Surrogate-model predictions

Task: estimate the surrogate HSE06 result for the Ta_Hf-Cu_i pair in monoclinic HfO2.
Answer: binding energy of the pair in charge state +2 -0.05 eV

Q: What does surrogate HSE06 give for the +1 state of W atom at an interstitial site in Al2O3 (θ-phase)?
A: The migration barrier is 0.91 eV.

Q: What does estimated HSE06 give for the B_C-Fe_i pair in 4H-SiC (remark: shallow levels aren't counted)?
A: The charge transition level (0/-1) below the conduction band minimum is 0.26 eV.

Task: estimate the ML-estimated HSE06 result for the F_N-V_B pair in zinc-blende BN.
Answer: energy gain upon F_N(+1) + v_B(-3) → F_N–v_B(-2) 4.9 eV

Q: What does ML-HSE06 give for a single C atom replacing N with the C_i defect as its nearest neighbour in β-Si3N4?
A: The neutral complex dissociation energy is 2.74 eV.

Q: What does ML-HSE06 give for a complex of a C_O substitution and a Ga_Sn substitution in cassiterite (SnO2) (remark: shallow levels aren't counted)?
A: The thermodynamic charge transition level (+5/+3) from the valence band is 1.56 eV.

Q: What does ML-estimated HSE06 give for a Cl atom occupying an As site paired with a Se_As substitution in zinc-blende GaAs?
A: The binding energy for Cl_As(+2) + Se_As(+1) → Cl_As–Se_As(+3) is -0.48 eV.

Task: estimate the estimated r2SCAN result for the 0 state of Co interstitial in ZrO2 [P21/c] (monoclinic).
Answer: migration barrier 2.04 eV